Approximate values from a learned model for materials that may not exist

| formula | space group | system | method | remark | result |
|---|---|---|---|---|---|
| hexagonal BN(0001)/cubic GaAs(111)B heterojunction, lattice match 3 | - | - | ML-r2SCAN+rVV10 with HSE06 band edges | - | VBO (film − the substrate) -2.7 eV |
| SrCoSn | P4/nmm | - | ML-r2SCAN+rVV10 | - | predicted Eg 0.0 eV |
| H8 I1 N1 P1 Rb3 | P4/nbm, tetragonal | - | ML-r2SCAN | - | shear modulus G 7 GPa |
| Tl2MnF6 | Fm-3m | - | ML-r2SCAN+U | - | effective mass of electrons 4 m0 |
| Ga1 Ge3 Sc12 | Fm3̄, cubic | - | ML-r2SCAN | - | predicted Eg 0.0 eV |
| Co1 I3 Ti4 | Amm2, orthorhombic | - | ML-r2SCAN | - | predicted Eg 0.0 eV |
| β-(Al₀.₇₅Ga₀.₂₅)₂O₃/β-(Al₀.₃₇₅Ga₀.₆₂₅)₂O₃ interface, strained to β-Ga₂O₃ (010) | - | - | an ML model of a dielectric-dependent hybrid + SOC | this method failed a lab check | VBO (first layer − the second layer) -0.1 eV |
| I4 Pt1 Rb2 | I4/mmm, tetragonal | - | ML-r2SCAN+rVV10 | - | predicted Eg 1.5 eV |
| Ba3 S6 Sb2 | C2/m, monoclinic | - | ML-r2SCAN+rVV10 | - | effective mass of electrons 0.4 m0 |
| Ag3 Au1 S1 Se1 | I2₁3, cubic | - | ML-HSE06 | - | predicted Eg 0.9 eV |
| MgGa2GeN4 | I-42m | Ga on Ge's site | ML-r2SCAN with HSE06 band edges | further charges may be stable | acceptor ionization energy (0/1-) 0.7 eV |
| zirconium (Zr) | P6₃/mmc, hexagonal | Ba at infinite dilution | ML-r2SCAN | - | enthalpy of solution from the pure element 2.4 eV |
| Bi1 Lu1 Pd1(331) surface | F4̄3m, cubic | - | ML-r2SCAN+rVV10 | - | workfunction 3.8 eV |
| Ba2 Ca2 O1 P2 | I4/mmm, tetragonal | - | ML-HSE06 | - | ion-clamped dielectric constant 6.7 |
| crystalline MoZnC2 on amorphous HfO2 | - | - | ML-r2SCAN | a learned potential made the glass | work of adhesion Wad for rigid separation 1.8 J m-2 |
| rutile-structured GeO₂(110)–Ag(001) interface | - | - | ML-r2SCAN+rVV10 with HSE06 band edges | - | electron barrier height 0.4 eV |
| LaPO₄(001)–Pb(001) interface | - | - | ML-r2SCAN+rVV10 | this method failed a lab check | work of separation 0.4 J m-2 |
| Bi6 Ca1 Te20 V4 | P1̄, triclinic | Hᵢ | ML-HSE06 | further charges may be stable | transition level ε(1+/0) measured from the VBM 0.6 eV |
| Ti₂Ga₃ on a ZnO(0001̄) substrate | - | - | ML-r2SCAN with HSE06 band edges | this method failed a lab check | electron barrier height 0.2 eV |
| Bi1 Pd9 Sc3 Sn6(210) surface | Im3̄m, cubic | - | ML-r2SCAN | - | surface energy γ 0.8 J m-2 |
| Al9 Pt21 Rh1 Sb2 Tm1 | P4/nmm, tetragonal | - | ML-r2SCAN | 4f levels left out | predicted Eg 0.0 eV |
| Heusler Co₂MnGe(100) grown on tetragonal BaMoO₄(001) | - | - | ML-r2SCAN+rVV10 | this method failed a lab check | work of separation 1.3 J m-2 |
| Ce3 In1 Pt6 Sb3 Zn7 | Fm3̄m, cubic | - | ML-r2SCAN | - | ħω_p 2.5 eV |
| RhPb on a BeTe(110) substrate | - | - | ML-r2SCAN | - | interface energy E_int 0.5 J m-2 |